Estimates, from a fitted model

Table. ML-estimated band gap [electron-volts].
BaFeCF: 1.08
Sr3BiSe3F3: 1.44
Cu$_2$GeSe$_{1.29}$S$_{1.71}$: 1.36
Fe$_{1.906}$Na$_{0.0045}$P$_{0.0521}$O$_3$: 2.23
Sr$_4$CaB$_8$Se$_3$S$_{14}$: 3.16
Ba4Ta0.98GaSb0.02O8: 4.10
CsLa$_3$Ni$_2$O$_7$: 2.79
Cu12Si17(B4O29)2 (P-4): 3.68
K$_2$Hg(SiSe$_3$)$_2$: 2.34
rubidium phosphide: 0.87
BaLi$_2$AsSe$_4$ (I$\bar{4}$2m, no. 121): 2.06
Ca$_{0.4}$Zn$_{0.6}$GeN$_2$: 3.15
AgBiS1.8Te0.2 (Fm-3m): 0.78
Li$_{2.4}$Ca$_{0.6}$Bi: 0.70
RbNa3PbO4: 2.35
Li2Be2Si2O7: 8.16